Estimates, from a fitted model

ML-estimated Debye temperature [K]:
CaBe2Si2 [P4/nmm] = 586
Co2AgSe2 = 222
Re7O3 = 394
V0.86Nb0.14 = 351
Ru3C6IBr7O8 = 154